Properties predicted by machine learning (not first-principles results).

crystal  space group  case  theory  result
BaIr2O5  Imma, No. 74  (010) surface plane  ML-r2SCAN meta-GGA  work function 4.15 eV
a-Al2O3-Ta2O5-La2O3-SiO2 (molar ratio 30.7:24.6:20.2:24.6)  -  -  an ML model of a learned potential  density 5.35 g/cm³